CsTlGa$_2$S$_4$ (space group No. 15) / ML-r²SCAN+SOC / spin-splitting coefficient α$_{VB}$: 0.0000 eV Å
Al$_{0.0625}$In$_{0.9375}$As/AlSb$_{0.875}$As$_{0.125}$ heterojunction, coherently strained to (001)-oriented GaAs / ML-HSE06+SOC / predicted band gap of In$_{0.9375}$Al$_{0.0625}$As: 0.489 eV
Ce$_8$CoGa$_3$ (space group No. 186) / ML-r2SCAN meta-GGA / imaginary part of the interband dielectric function at 1.5 eV: 35.0
ordered BaAl$_{2.25}$Ga$_{0.75}$B (space group No. 129) / ML-r2SCAN meta-GGA / reflectivity for light of wavelength 550 nm: 56.1 %
MgPtAu3ScO6 (space group P6322) / ML-r²SCAN shifted to the HSE06 gap / ideal solar cell efficiency η (thickness L = 0.5 μm, direct absorption): 11.6 %
Y$_2$OSe$_2$ (space group No. 166), at a temperature of 300 K / ML-r²SCAN+rVV10 / median speed of heat-carrying phonons: 2.46 km s⁻¹
Ca$_9$InGa$_2$P$_9$ (space group No. 6) / ML-r2SCAN meta-GGA / predicted direct band gap: 1.07 eV
TlNaPb$_2$Br$_6$ (space group No. 146) / ML-r²SCAN+rVV10 / E$_{coh}$ (SOC): 2.53 eV/atom